Surrogate-model predictions

{"formula": "P21/c Co2Al9(001) on P63/mmc Dy(0001)", "xc": "ML-estimated r2SCAN+rVV10", "interface separation energy [J/m^2]": 2.96}